* Bi2InS4 (Pbam, #55): ML-DFT (r2SCAN) interband ε2 (1 eV) 4.4